# Machine-learning estimates for materials that may not exist (not calculations)

[ML-DFT-r2SCAN] SbCuSn [Pnma], (102) surface: work function = 4.4 eV
[ML-DFT-r2SCAN] orthorhombic Mg7Pd2In2 [Immm]: B_0 = 58 GPa
[ML-DFT-r2SCAN] orthorhombic Cs2RbVSe2O2 [Cmm2]: ion-clamped dielectric constant = 3.3
[ML-r2SCAN+U] monoclinic Ag2Ni4GeCoPd2(PO4)6 [C2]: shear modulus = 49 GPa